According to ML-r²SCAN and r²SCAN+rVV10, ordered Mg$_{0.25}$Hg$_{0.75}$S (I-42m, no. 121) has a static ε$_{r}$ of 16.2.
At the ML-r²SCAN and HSE06 level, NaPr(SeO$_{4}$)$_{2}$ (P2$_{1}$, no. 4) shows a static ε$_{r}$ of 8.2.
At the ML-r2SCAN level, Na$_{3}$LuV$_{2}$O$_{8}$ (P-3m1, no. 164) shows a static ε$_{r}$ of 13.4.
According to ML-r2SCAN, YScO$_{2}$S (P4mm, no. 99) has a static ε$_{r}$ of 12.6.
According to ML-r²SCAN and r²SCAN+rVV10, Rb$_{2}$MgCl$_{4}$ (Pnma, no. 62) has a static ε$_{r}$ of 6.24.
At the ML-r²SCANh level, Ba2GeO4 (I4/mmm) shows a static ε$_{r}$ of 17.7.
At the ML-PBE0 level, LaMoTaO$_{6}$ (P312, no. 149) shows a static ε$_{r}$ of 30.2.
According to ML-r2SCAN, Ti$_{2}$SnO$_{6}$ (P-42$_{1}$m, no. 113) has a static ε$_{r}$ of 98.
According to ML-r2SCAN, CaMg$_{3}$GeN$_{4}$ (I4$_{1}$/a, no. 88) has a static ε$_{r}$ of 14.5.
At the ML-r²SCAN and r²SCAN+rVV10 level, HgS2O6F2 (P-3) shows a static ε$_{r}$ of 5.54.
According to ML-r²SCAN and r²SCAN+rVV10, caesium germanium bromide (Pna2$_{1}$, no. 33) has a static ε$_{r}$ of 9.5.
At the ML-r²SCANh level, Mg$_{2}$SiSn$_{2}$B$_{4}$O$_{14}$ (R-3, no. 148) shows a static ε$_{r}$ of 8.3.
According to ML-r2SCAN, Sr$_{2}$BN$_{2}$Br (R-3m, no. 166) has a static ε$_{r}$ of 7.3.
At the ML-r²SCAN+U and PBEsol+U level, MnHfO$_{4}$ (Cmmm, no. 65) shows a static ε$_{r}$ of 30.1.
At the ML-HSE06 level, Li$_{7}$TaO$_{6}$ (Pmn2$_{1}$, no. 31) shows a static ε$_{r}$ of 10.1.
At the ML-r2SCAN level, MgGe2B12 (Pnma) shows a static ε$_{r}$ of 11.8.
According to ML-r²SCAN and HSE06, Cs$_{3}$NaAl$_{3}$Ag$_{11}$F$_{24}$ (P3, no. 143) has a static ε$_{r}$ of 9.3.
According to ML-r²SCAN and r²SCAN+rVV10, Sr4GeI4 (C2/m) has a static ε$_{r}$ of 10.2.
At the ML-r²SCAN+U and HSE06 level, CaSnCuO$_{5}$ (C2/c, no. 15) shows a static ε$_{r}$ of 17.2.
At the ML-r²SCAN and r²SCAN+rVV10 level, Sr2MgSb2 (Cmc21) shows a static ε$_{r}$ of 14.4.
At the ML-r2SCAN level, lithium hexafluoroarsenate (Cccm, no. 66) shows a static ε$_{r}$ of 4.90.
According to ML-r²SCAN+U and HSE06, Ga2B4O7(PO4)4 (P-1) has a static ε$_{r}$ of 5.17.
At the ML-r²SCAN+U and HSE06 level, sodium hexafluorocobaltate(III) (P2$_{1}$/c, no. 14) shows a static ε$_{r}$ of 7.1.
According to ML-r2SCAN, PbTe$_{5}$O$_{11}$ (C2/c, no. 15) has a static ε$_{r}$ of 28.1.